# Approximate values from a learned model for possibly hypothetical materials (not simulated directly)

Fe4Si5B3Ru2 in Pmma, No. 51 by ML-r2SCAN meta-GGA → elastic constant C66 155 GPa